Surrogate-model predictions for real and hypothetical materials (not calculations).

| Formula | Symmetry | Theory | Predicted onset above band gap [eV] |
|---|---|---|---|
| Ga2MoSbO8 | Cmmm | ML-r2SCAN shifted to the HSE06 gap | 0.531 |